* fcc Pd, dilute In solute: ML-r2SCAN meta-GGA solution energy E_sol (elemental solute reference) -2.00 eV
* Sn (space group R-3m, No. 166), dilute Si solute: ML-r²SCAN+rVV10 solution energy E_sol (elemental solute reference) 0.93 eV